Machine-learning estimates, not calculations

crystal  method  remark  work of separation [J/m²]
LaCd(100) on a Si(111) substrate  ML-r2SCAN+rVV10  this method failed a lab check: work of separation  3.12